Rough figures, taken from calculations and perturbed at random.

Note on Ge migration by the vacancy mechanism in Ta (Im-3m, bcc, on Ta's site, paired with a vacancy of Ta): vacancy formation energy with approximate r²SCAN is 3.26 eV.
Checked the approximate r²SCAN+rVV10 with HSE06 band edges electron barrier from the lower sheet into the upper for a palladium disulfide/WSSe van der Waals heterostructure and got -0.74 eV.
In the approximate HSE06 description of H hopping between interstitial positions in zinc-blende ZnS (singly negative), the migration barrier (in all three dimensions) is 0.96 eV.
Approximate HSE06 predicts the binding energy (positive if they attract) (B_Si(-1) + v_Si(+2) → B_Si–v_Si(+1)) for the B–vacancy pair in silicon-I to be 0.81 eV.
The table lists the approximate r²SCAN energy relative to the main interface site (in place of Si, in the second atomic layer of Si) for Be substituting for Ge or Si at the Ge/Si(001) heterointerface (impurity sheet density 1.69×10¹⁴ cm⁻²) as about 0.8 eV.
If you need the electron barrier for hexagonal terbium(0001) deposited on hexagonal copper scandium oxide (10-10) (remark: this method failed a lab check: a barrier's change between two metals on one substrate; 4f levels left out), approximate r²SCAN+rVV10 with HSE06 band edges gives 1.4 eV.
